ML-r²SCAN gives InPtK4 [P6_3/mmc] a net magnetization of 0.00 μB per atom.
ML-r²SCAN predicts that FeAu2Re4O16 [P2_1/m] has a net magnetization of 0.07 μB per atom.
ML-r²SCAN predicts that Al2IrCr [P4/mmm] has a net magnetization of 0.54 μB per atom.
ML-r²SCAN predicts that MgB2Ta2O9 [Cc] has a net magnetization of 0.00 μB per atom.
ML-r²SCAN+rVV10 predicts that CaO5 [P1] has a net magnetization of 0.00 μB per atom.
ML-r²SCAN predicts that Bi2B3O8F5 [P4/mmm] has a net magnetization of 0.00 μB per atom.
ML-r²SCAN+U predicts that RhTiNaO4 [P4_122] has a net magnetization of 0.00 μB per atom.
ML-HSE06 gives Na4WO5 [C2/m] a net magnetization of 0.00 μB per atom.